| formula | symmetry | theory | electron effective mass [m_e] |
|---|---|---|---|
| C9H15BN8 | P-1 | ML-r2SCAN+rVV10 | 6.8 |
| Cd2AuAlSe4 | I-42m | ML-r2SCAN+rVV10 | 0.098 |
| MgAl2Se4 | P-3m1, trigonal | ML-r2SCAN+rVV10 | 0.229 |
| Ba5P2OSe | Cmc2_1, orthorhombic | ML-r2SCAN+rVV10 | 0.42 |
| Na2Co2GeO6 | Pm, monoclinic | ML-r2SCAN+U | 1.98 |
| lithium magnesium borate | Pbca, orthorhombic | ML-DFT (r2SCAN) | 0.57 |
| C12H22IPSi | P21 | ML-r2SCAN+rVV10 | 3.4 |
| silicon tetrafluoride | P2_1/c, monoclinic | ML-r2SCAN+U+rVV10 | 0.65 |
| barium pyrovanadate | Pnma, orthorhombic | ML-HSE06 with spin-orbit coupling where it matters, over all directions | 6.6 |
| Ni2Ge3O8 | P2_1/c, monoclinic | ML-r2SCAN+U | 0.34 |
| La2CuGeO6 | P21/c | ML-r2SCAN+U | 3.0 |
| CaGd2B10O19 | C2, monoclinic | ML-r2SCAN+U | 48 |
| C4H8Br4O2Ag | Pbcn, orthorhombic | ML-r2SCAN+rVV10 | 2.9 |
| Sr2ZnCl2F4 | P4_2/mnm, tetragonal | ML-DFT (r2SCAN) | 0.52 |
| Sr3P6O6N8 | P-3 | ML-HSE06 with spin-orbit coupling where it matters, over all directions | 0.76 |
| Tl2CaThSe4 | P2/m, monoclinic | ML-r2SCAN+rVV10 | 0.95 |
| Sr2MgCl6 | P21/c | ML-r2SCAN+rVV10 | 0.46 |
| Rb4Ba3As4 | Immm, orthorhombic | ML-r2SCAN+rVV10 | 0.57 |
| NiMoF5 | P21/c | ML-r2SCAN+U | 8.4 |
| C18H48Sn4Si | R3, rhombohedral | ML-r2SCAN+rVV10 | 0.95 |
| W6TeBr3Cl7 | R32 | ML-r2SCAN+rVV10 | 5.0 |
| ZnSnP4O12 | C2/c, monoclinic | ML-DFT (r2SCAN) | 1.96 |
| Mg2(O2)Cl2 | P-3m1, trigonal | ML-r2SCAN+rVV10 | 1.22 |
| Sr4Sb6O19 | I23, cubic | ML-DFT (r2SCAN) | 0.38 |
| NaInPo2 | I4/mcm, tetragonal | ML-r2SCAN+rVV10 | 0.198 |
| Na2AgScCl6 | R3, rhombohedral | ML-r2SCAN+rVV10 | 8.1 |
| Sr3Ti2Cr3F16 | I4/mcm | ML-r2SCAN+U | 10.2 |
| NpO(PO4) | C2/c | ML-DFT (r2SCAN) | 7.0 |
| MgHgTe2 | I-42d, tetragonal | ML-r2SCAN+rVV10 | 0.116 |
| Ag2SiSe3 | Cmc2_1, orthorhombic | ML-DFT (r2SCAN) | 0.158 |
| C14H14N4S2 | P2_1/c, monoclinic | ML-r2SCAN+rVV10 | 4.5 |
| Sr2Sn(Se4)(OH)6·6H2O | P-1, triclinic | ML-r2SCAN+rVV10 | 0.61 |